| formula | space group | theory | predicted energy band gap [eV] |
|---|---|---|---|
| Zr<sub>2</sub>Ga<sub>2</sub>O<sub>7</sub> | P-1 | ML-r²SCAN+U | 4.19 |